To the reader: each result here is what a machine-learned model estimates the named functional would give, not a calculation or measurement. Some random noise has been added.

For the relaxed film-substrate work of separation for Cd(0001) on ZrO2(101) (tetragonal zirconia structure) with 1.2e15 atoms/cm² of Cl between them (remark: not checked against measurements), the ML-estimated r2SCAN value is 0.0 J/m2.
For the nearest-neighbour configuration of interstitial Cr and Cl at an interstitial site in Si (Fd-3m), the pair binding energy (energy of the isolated neutral defects minus that of the neutral pair) expected from ML-estimated HSE06 is about 0.4 eV.
In this work, the binding energy (cost of moving the two defects far apart, all species neutral) for a pair of adjacent defects in zinc-blende ZnTe comprising a vacant Zn site and the Te vacancy at the ML-estimated HSE06 level is 3.51 eV.
Evaluating the dopant segregation energy for H at an interstitial site at the Si(111) face beneath a layer of Pd2Ge (remark: an idealized interface) with ML-estimated r2SCAN gives -0.23 eV.
The short answer is that the ML-estimated r2SCAN relaxed work of separation for Al3Sc(111) on B-ended VB2(0001) (aluminium diboride structure) with 11.2 Si atoms per square nanometre trapped beneath the film (remark: not checked against measurements) is about 1.4 J/m².
ML-estimated r2SCAN | Ti on Ge(110) with an extra vanadium atom between lattice sites at the interface (remark: an idealized interface) | bulk-to-interface transfer energy (dopant energy at the best interface site minus that in the semiconductor) | about -3.53 eV
The ML-estimated r2SCAN+rVV10 value of the relaxed work of adhesion for the Ti(0001)/fluorite-type CaF2(111) junction incorporating 12.4 N atoms per square nanometre (remark: this method failed a lab check: a work of adhesion's change between two substrates) is 0.6 J/m².
The ML-estimated r2SCAN segregation energy per atom (most stable interface position minus a position inside the semiconductor) for an interstitial Ag atom in the interfacial region of Sc (hcp)/Ge(110) (remark: an idealized interface) is about -2.86 eV.
Applied to the Pd interstitial added to the Al2V complex in Si (remark: all defects neutral), ML-estimated HSE06 gives the incremental interstitial binding energy as 3.1 eV.
The table lists the ML-estimated HSE06 defect-defect binding energy for germanium with the Sr_Ge substitutional defect sitting right next to a substitutional Pt atom (remark: all defects neutral) as 1.4 eV.
What does ML-estimated r2SCAN give for the energy of segregation (dopant at the optimal interface site minus dopant in the semiconductor) of a single Cr interstitial at an interface site in the amorphous Lu2O3/Ge(001) stack (remark: an idealized interface; a learned potential made the glass)? about -1.41 eV.
In the ML-estimated r2SCAN+rVV10 description of the Cu(111)/ilmenite-type ZnTiO3(0001) boundary decorated with 12.0 Mn atoms per square nanometre (remark: this method failed a lab check: a work of adhesion's change between two substrates), the interfacial work of separation (both surfaces relaxed, impurity retained by the one that binds it more strongly) is 2.3 J/m².
